compound  symmetry  system  functional  remark  result
junction between La0.5Bi0.5Ga0.75In0.25O3 and BiAl0.75Ga0.25O3, (001) orientation, at the in-plane lattice constant of LaAl0.75Sc0.25O3  -  -  an ML model of a dielectric-dependent hybrid + SOC  this method failed a lab check  valence band offset (La₀.₅Bi₀.₅Ga₀.₇₅In₀.₂₅O₃ relative to BiAl₀.₇₅Ga₀.₂₅O₃) -0.09 eV
Rh₄Y₄Ge₃  No. 10  -  ML-r²SCAN  -  estimated energy gap 0.00 eV
Fe-Ti-Ta amorphous alloy (15 at.% Ti and 5 at.% Ta, balance Fe)  -  -  ML-r²SCAN  a learned potential made the glass  density ρ 7.85 g/cm³
Cs3K2Al15Cu5Si5  P4/nmm  -  ML-r2SCAN+rVV10  -  modulus of elasticity in shear 24.1 GPa
Sn  No. 141  dilute limit of Ti doping  ML-r²SCAN  -  E_sol relative to the pure solute element 0.63 eV
BaTiF₆(112̄0) [R3̄m] deposited on Sc₄C₃(100) [I4̄3d]  -  -  ML-r2SCAN+rVV10 with HSE06 band edges  -  valence band offset (BaTiF₆ relative to Sc₄C₃) -6.28 eV
Er₂Cs₃I₉  No. 194  -  ML-r2SCAN+rVV10  -  hole effective mass mp* 1.19 m0
Pt₄Ru₂W  No. 12  (201̄) slab  ML-r²SCAN  -  work function φ 5.16 eV
NiAl(110) on Sr-ended SrSnO3(010) (orthorhombic perovskite structure)  -  -  ML-r2SCAN+rVV10 with HSE06 band edges  -  n-type Schottky barrier height 0.04 eV
Li4SbNb3O12  R3  Li migration by the vacancy mechanism, charge: 1, path: the easiest  ML-r2SCAN on a learned potential's paths  -  migration energy 1.28 eV
Fe-Co-Zr amorphous alloy (36 at.% Co and 9 at.% Zr, balance Fe)  -  -  ML-r²SCAN  a learned potential made the glass  formation energy per atom 0.03 eV/atom
Co₉Al₁₂ZrY₃  No. 65  -  ML-r²SCAN  -  modulus of elasticity in shear 85 GPa
SnHgCu₂S₄  No. 31  vacant S site  ML-r2SCAN with HSE06 band edges  further charges may be stable  (−1/0) charge transition level above the VBM 0.82 eV
InGaP₂(001) [P4̄m2] [zincblende (100)]/HfO₂(001) [P4₂/nmc] interface  -  -  ML-r2SCAN+rVV10  this method failed a lab check  work of separation per unit area 0.61 J/m2
PaK₃F₈  No. 139  -  ML-HSE06  -  high-frequency dielectric constant ε∞ 2.06
CaLa₃  No. 221  -  ML-r²SCAN  -  estimated energy gap 0.00 eV
Ca₃SeS₂  No. 116  -  ML-r²SCAN  -  hole effective mass mp* 1.21 m0
Mg3CdSe4  P-43m  Al on Mg's site  ML-HSE06  further charges may be stable  (0/+1) charge transition level above the VBM 3.01 eV
largely disordered CuTa on a-HfO₂, with 4.5 O/nm² at the interface  -  -  ML-r²SCAN  a learned potential made the glass  unrelaxed W_sep 3.48 J/m2
Ti₂Ag₂O₅  No. 14  (113) slab, from the bulk band edges  ML-r²SCAN  -  ionization potential 6.00 eV
NpTlSe₂F  No. 11  -  ML-r2SCAN+rVV10  -  hole effective mass mp* 1.88 m0
Ga₃Zr₅Sc  No. 193  -  ML-r²SCAN  -  bulk modulus 104 GPa
LaSc(BO3)2  R-3  -  ML-r²SCAN  -  hole effective mass mp* 2.05 m0
K₃B₃O₈H₄  No. 9  -  ML-r²SCAN  -  static dielectric constant ε0 6.22
a-Si-Sr-Ti-O (cation ratio Si:Sr:Ti = 84:11:5)  -  -  an ML model of a learned potential  -  density ρ 2.46 g/cm³
PbS(100) [Fm3̄m] deposited on MgGeP₂(001) [I4̄2d]  -  -  ML-r2SCAN+rVV10 with HSE06 band edges  -  valence band offset (PbS relative to MgGeP₂) 0.49 eV
1L-MoSSe (S side down) on a PdTe₂ electrode  -  -  ML-r2SCAN+rVV10  -  unrelaxed work of adhesion 0.29 J/m2
ordered Hf₀.₅Zr₀.₅Pt₂Zn  No. 123  -  ML-r²SCAN  -  estimated energy gap 0.00 eV
FeNi2Zn  Pmma  (110) surface  ML-r²SCAN  -  γ_surf 1.98 J/m2
Rh₂Ge/AlN(101̄0) interface  -  -  ML-r2SCAN with HSE06 band edges  this method failed a lab check  n-type Schottky barrier height 3.00 eV
AlAuCa₂  No. 11  (201̄) slab  ML-r²SCAN  -  γ_surf 0.68 J/m2
Zn₃Nb₄P₆O₂₄  No. 2  -  ML-r2SCAN+U and HSE06  -  static dielectric constant ε0 10.4